Surrogate-model predictions for possibly hypothetical materials.

(Rb,U)Ox-inserted amorphous SiO2/HfO2 (inserted cations: 50% Rb, 50% U) by ML-r²SCAN (remark: a learned potential made the glass; this method failed a lab check; the HfO2 is largely crystalline) => threshold-voltage change (ΔVTH) -0.867 V